Estimates, from a fitted model

# ML-estimated atomic volume [Å³ per atom]; ML-estimated bulk modulus B [gigapascals]; ML-estimated enthalpy of formation from the elements [eV/atom]
Dy5Ge3ClO12 | 13.88 130 -3.14
LaH3CSeO7 | 11.65 47.7 -1.73
IrBAu3 | 14.55 187 0.09
ZnTlAs3O9 | 14.57 50 -1.44
CoLa5Si2 | 28.3 44.9 -0.54
BiFe4NaP4O16 | 12.03 94 -2.16
Pb4Y2CN6 | 17.61 64 -0.47
Cd2BO3Br | 15.16 72 -1.78
SmBa3S2O9 | 15.77 72 -2.85
Sc0.06Al0.94PMoO7 | 13.70 35.5 -2.52
Cu2Si3O3 | 14.18 75 -1.29
ClH11In6N2S | 15.02 23.6 -0.22
Cu1.83Ni0.032Mn0.368Fe0.77BO5 | 10.25 133 -1.62
Pd2Mn | 14.94 142 -0.35
MoCo4 | 11.71 223 -0.02
YH2.755F0.145 | 10.08 75 -0.80
ScBiCl6 | 28.6 14.9 -1.67
Mn2C3Se8Br3O14 | 18.55 23.7 -0.91
SmGe4Ru9 (I4/mcm, no. 140) | 14.93 215 -0.26
H13AuC6OF3 | 9.39 11.6 -0.41
Ba3P11 | 24.9 33.3 -0.72
V5S6 | 15.41 101 -1.18
K2Sb2O5F2 | 14.95 72 -2.07
P2S2O9 | 13.02 24.1 -1.76